Surrogate-model predictions

## cubic LaPd$_{3}$(100) deposited on tetragonal Ni$_{3}$P(110)
ML-r2SCAN+rVV10 results
interfacial work of separation: 3.1 J/m²

## Fm-3m Ir(111) on P63mc CdS(0001)B
ML-r2SCAN+rVV10 results
remark: this method failed a lab check: work of separation
interfacial work of separation: 2.2 J/m²

## Ir(001) on PdSi(011)
ML-r2SCAN+rVV10 results
remark: this method has passed no lab check, and failed one on pairs that react
interfacial work of separation: 4.4 J/m²

## tetragonal Mo$_{3}$B$_{2}$(100) deposited on hexagonal FeSn(20$\bar{2}$1)
ML-r2SCAN+rVV10 results
interfacial work of separation: 3.3 J/m²

## tetragonal WB(001) deposited on α-MoGe$_{2}$(001)
ML-r2SCAN+rVV10 results
interfacial work of separation: 3.4 J/m²

## orthorhombic ZrGe$_{2}$(021) deposited on half-Heusler LiZnP(110)
ML-r2SCAN+rVV10 results
remark: this method failed a lab check: work of separation
interfacial work of separation: 0.9 J/m²

## Fm-3m CdF2(110) on Fm-3m Na2S(110)
ML-r2SCAN+rVV10 results
interfacial work of separation: 1.1 J/m²

## P63/mmc Pt2Si3(0001) on Pnma GeSe(100)
ML-r2SCAN+rVV10 results
remark: this method failed a lab check: work of separation
interfacial work of separation: 1.1 J/m²